Estimated by a model fitted to DFT

ML-predicted r²SCAN+rVV10 run on rubidium hydride (110) [Fm3̄m] on a magnesium tungstate (110) [P2/c] substrate finished: work of separation = 0.8 J/m²
ML-predicted r²SCAN+rVV10 run on PdP₂O₆ (010) [Pmna] on a cuprous oxide (110) [Pn3̄m] substrate finished: work of separation = 1.1 J/m²
ML-predicted r²SCAN+rVV10 run on PtIn₂ (111) [Fm3̄m] on a holmium monosulfide (100) [Fm3̄m] substrate finished: work of separation = 1.3 J/m²
ML-predicted r²SCAN+rVV10 run on vanadium nitride (100) [Fm3̄m] on an indium antimonide (100) [F4̄3m] substrate (remark: this method failed a lab check: work of separation) finished: work of separation = 0.8 J/m²
ML-predicted r²SCAN+rVV10 run on neodymium gallate (110) [Pnma] on an aluminum nitride (112̄0) [P6₃mc] substrate finished: work of separation = 2.5 J/m²
ML-predicted r²SCAN+rVV10 run on thulium (101̄0) [P6₃/mmc] on a thorium monoselenide (100) [Fm3̄m] substrate finished: work of separation = 1.6 J/m²
ML-predicted r²SCAN+rVV10 run on niobium diboride (112̄0) [P6/mmm] on a chromia (011̄2) [R3̄c] substrate (remark: this method failed a lab check: work of separation) finished: work of separation = 2 J/m²
ML-predicted r²SCAN+rVV10 run on cesium tellurium bromide (100) [Fm3̄m] on an InGaP₂ (001) [P4̄m2] [zincblende (100)] substrate finished: work of separation = 0.2 J/m²